junction between InxGa1−xAs (x = 0.9375) and AlAs1−xPx (x = 0.0625) grown on GaAs(001); ML-HSE06 + SOC (remark: this method failed a lab check); electron barrier from the first layer into the second: 0.7 eV
junction between Zn0.6875Mg0.3125S0.625Te0.375 and Zn0.75Cd0.25S0.625Se0.375 grown on Zn0.6875Cd0.3125Se(001); ML-HSE06 + SOC (remark: this method failed a lab check); electron barrier from the first layer into the second: -0.4 eV
junction between MgS1−xTex (x = 0.5625) and AlAs1−xSbx (x = 0.8125) grown on InAs(110); ML-HSE06 + SOC (remark: this method failed a lab check); electron barrier from the first layer into the second: 0.1 eV
Al0.125Ga0.875As/GaAs0.5P0.5 on GaAs(110); ML-HSE06 + SOC (remark: this method failed a lab check); electron barrier from the first layer into the second: 0.1 eV
Si0.875Ge0.125/Si0.4375Ge0.5625 on Si0.5Ge0.5(110); ML-HSE06 + SOC (remark: this method failed a lab check); electron barrier from the first layer into the second: 0.3 eV
junction between AlSb and Al0.75Ga0.25As0.0625Sb0.9375 grown on GaSb(001); ML-HSE06 + SOC (remark: this method failed a lab check); electron barrier from the first layer into the second: 0.0 eV
junction between GaAs and AlSb grown on In0.5625Ga0.4375P(001); ML-HSE06 + SOC (remark: this method failed a lab check); electron barrier from the first layer into the second: 0.1 eV
junction between AlxGa1−xP (x = 0.8125) and InxAl1−xP (x = 0.25) grown on GaAs(110); ML-HSE06 + SOC (remark: this method failed a lab check); electron barrier from the first layer into the second: 0.1 eV
junction between InxGa1−xAs (x = 0.4375) and Al0.9375Ga0.0625As0.8125P0.1875 grown on GaAs(001); ML-HSE06 + SOC (remark: this method failed a lab check); electron barrier from the first layer into the second: 0.4 eV
Al0.0625Ga0.9375As0.9375Sb0.0625/Al0.4375Ga0.5625As0.3125P0.6875 on GaAs(001); ML-HSE06 + SOC (remark: this method failed a lab check); electron barrier from the first layer into the second: 0.0 eV
In0.4375Ga0.5625P/In0.0625Ga0.9375As0.875P0.125 on GaAs(001); ML-HSE06 + SOC (remark: this method failed a lab check); electron barrier from the first layer into the second: -0.2 eV
junction between GaAs1−xPx (x = 0.25) and Si1−xGex (x = 0.4375) grown on Si0.75Ge0.25(001); ML-HSE06 + SOC (remark: this method failed a lab check); electron barrier from the first layer into the second: -0.3 eV
GaAs0.5Sb0.5/AlAs0.4375P0.5625 on In0.0625Al0.9375P(001); ML-HSE06 + SOC (remark: this method failed a lab check); electron barrier from the first layer into the second: -0.3 eV
junction between Si1−xGex (x = 0.5) and Si1−xGex (x = 0.34375) grown on GaAs(001); ML-HSE06 + SOC (remark: this method failed a lab check); electron barrier from the first layer into the second: -0.1 eV
junction between AlxGa1−xN (x = 0.8125) and In0.125Al0.125Ga0.75N grown on AlN(0001); ML-HSE06 + SOC (remark: this method failed a lab check); electron barrier from the first layer into the second: -1.3 eV
junction between InxGa1−xSb (x = 0.125) and AlP grown on GaSb(001); ML-HSE06 + SOC (remark: this method failed a lab check); electron barrier from the first layer into the second: -0.4 eV
junction between AlAs and In0.5625Al0.375Ga0.0625P grown on In0.1875Al0.8125As0.0625P0.9375(001); ML-HSE06 + SOC (remark: this method failed a lab check); electron barrier from the first layer into the second: 0.1 eV
junction between In0.5625Al0.4375As0.75P0.25 and In0.6875Al0.25Ga0.0625As grown on GaAs0.0625Sb0.9375(001); ML-HSE06 + SOC (remark: this method failed a lab check); electron barrier from the first layer into the second: -0.3 eV
junction between In0.1875Ga0.8125As0.5625P0.4375 and InxGa1−xP (x = 0.3125) grown on InP(001); ML-HSE06 + SOC (remark: this method failed a lab check); electron barrier from the first layer into the second: 0.2 eV
junction between AlAs and MgS1−xTex (x = 0.25) grown on In0.6875Ga0.3125As(001); ML-HSE06 + SOC (remark: this method failed a lab check); electron barrier from the first layer into the second: 0.4 eV
junction between InAs and AlxIn1−xSb (x = 0.0625) grown on InP(001); ML-HSE06 + SOC (remark: this method failed a lab check); electron barrier from the first layer into the second: 0.6 eV
junction between InxGa1−xAs (x = 0.8125) and In0.9375Al0.0625As0.5P0.5 grown on InP(001); ML-HSE06 + SOC (remark: this method failed a lab check); electron barrier from the first layer into the second: 0.3 eV
AlP0.875Sb0.125/In0.6875Ga0.3125P on GaAs(001); ML-HSE06 + SOC (remark: this method failed a lab check); electron barrier from the first layer into the second: 0.2 eV
In0.0625Al0.5625Ga0.375As/In0.25Al0.625Ga0.125P on Si0.25Ge0.75(110); ML-HSE06 + SOC (remark: this method failed a lab check); electron barrier from the first layer into the second: -0.2 eV
junction between In0.0625Al0.0625Ga0.875P and AlxGa1−xAs (x = 0.9375) grown on InP(001); ML-HSE06 + SOC (remark: this method failed a lab check); electron barrier from the first layer into the second: 0.2 eV
In0.25Ga0.75N/In0.25Al0.375Ga0.375N on In0.125Ga0.875N(0001); ML-HSE06 + SOC (remark: this method failed a lab check); electron barrier from the first layer into the second: 0.4 eV
CdS/AlP on InP(110); ML-HSE06 + SOC (remark: this method failed a lab check); electron barrier from the first layer into the second: 0.4 eV
junction between AlxGa1−xSb (x = 0.9375) and In0.0625Al0.9375As0.3125Sb0.6875 grown on InAs(110); ML-HSE06 + SOC (remark: this method failed a lab check); electron barrier from the first layer into the second: 0.0 eV
In0.25Al0.75N/Al0.75Ga0.25N on GaN(0001); ML-HSE06 + SOC (remark: this method failed a lab check); electron barrier from the first layer into the second: 0.9 eV
junction between In0.9375Al0.0625As0.9375Sb0.0625 and In0.25Al0.75As0.75Sb0.25 grown on CdSe0.1875Te0.8125(001); ML-HSE06 + SOC (remark: this method failed a lab check); electron barrier from the first layer into the second: 0.8 eV
junction between In0.25Ga0.75P0.375Sb0.625 and InP grown on In0.55Ga0.45As(110); ML-HSE06 + SOC (remark: this method failed a lab check); electron barrier from the first layer into the second: -0.3 eV
In0.625Al0.375As/Al0.3125Ga0.6875As0.5Sb0.5 on InP(001); ML-HSE06 + SOC (remark: this method failed a lab check); electron barrier from the first layer into the second: 0.4 eV